Estimates for ideal, clean interfaces

When P6/mmm ZrB2(0001) on 6H SiC(0001)B is calculated with estimated r2SCAN+rVV10 (remark: this method failed a lab check: work of separation), the work of separation is 6.19 J/m².